Within ML-r2SCAN, Ba4Sc2Mn6Be6P8Au3 (space group P-6m2) is found to have a shear wave velocity of 3.0 km/s.